Estimated by a model fitted to DFT

bixbyite In$_2$O$_3$, O$_{i}$-Sc$_{In}$ associate; surrogate hybrid DFT (HSE06); association energy for Sc$_{In}^{0}$ + O$_{i}^{-2}$ → (Sc$_{In}$–O$_{i}$)$^{-2}$ (> 0 is attractive) 0.32 eV
ZnTe [No. 216], O$_{i}$-Be$_{Zn}$ associate; estimated hybrid DFT (HSE06) (remark: shallow levels aren't counted); charge-state transition level (+1/0) under the CBM 2.24 eV